Estimates for ideal, clean interfaces

{"formula": "fcc Ag(111)/tetragonal TeO2(110) interface", "xc": "ML-estimated r2SCAN+rVV10", "remark": "this method failed a lab check: work of separation", "W_sep [J/m²]": 0.58}
{"formula": "cubic NaBr(100)/cubic CrN(100) interface", "xc": "ML-estimated r2SCAN+rVV10", "W_sep [J/m²]": 0.46}
{"formula": "cubic YbHg(110)/AlB2-type ThNi2(0001) interface", "xc": "ML-estimated r2SCAN+rVV10", "W_sep [J/m²]": 2.88}
{"formula": "tetragonal SrHCl(001)/monoclinic As2Te3(100) interface", "xc": "ML-estimated r2SCAN+rVV10", "W_sep [J/m²]": 0.15}
{"formula": "tetragonal Ta5Ge3(110)/monoclinic HfSe3(001) interface", "xc": "ML-estimated r2SCAN+rVV10", "remark": "this method failed a lab check: work of separation", "W_sep [J/m²]": 1.86}
{"formula": "hcp Os(0001)/tetragonal Pt3Ge(112) interface", "xc": "ML-estimated r2SCAN+rVV10", "W_sep [J/m²]": 4.1}
{"formula": "orthorhombic SrNbO3(100)/orthorhombic LaInO3(100) interface", "xc": "ML-estimated r2SCAN+rVV10", "remark": "this method failed a lab check: work of separation", "W_sep [J/m²]": 2.77}
{"formula": "monoclinic Al2O3(100)/tetragonal Cu2CdGeSe4(001) interface", "xc": "ML-estimated r2SCAN+rVV10", "W_sep [J/m²]": 0.4}
{"formula": "tetragonal CdGeAs2(100)/orthorhombic CuSbS2(001) interface", "xc": "ML-estimated r2SCAN+rVV10", "W_sep [J/m²]": 0.66}
{"formula": "cubic TiPtGe(100)/cubic RbI(100) interface", "xc": "ML-estimated r2SCAN+rVV10", "W_sep [J/m²]": 0.58}
{"formula": "bcc Mo(110)/tetragonal NiF2(100) interface", "xc": "ML-estimated r2SCAN+rVV10", "remark": "this method failed a lab check: work of separation", "W_sep [J/m²]": 1.08}
{"formula": "tetragonal HfSiS(001)/NaCl-type ThGe(100) interface", "xc": "ML-estimated r2SCAN+rVV10", "W_sep [J/m²]": 0.74}
{"formula": "cubic V3Sb(110)/orthorhombic Nb5B6(010) interface", "xc": "ML-estimated r2SCAN+rVV10", "W_sep [J/m²]": 5.08}
{"formula": "MoSi2-type TaNi2(110)/orthorhombic InS(010) interface", "xc": "ML-estimated r2SCAN+rVV10", "remark": "this method failed a lab check: work of separation", "W_sep [J/m²]": 2.72}
{"formula": "Pbca PdSe2(001) on Pnma Sb2Se3(100)", "xc": "ML-estimated r2SCAN+rVV10", "W_sep [J/m²]": 0.29}
{"formula": "cubic LaSn3(100)/fcc Ag(111) interface", "xc": "ML-estimated r2SCAN+rVV10", "W_sep [J/m²]": 1.63}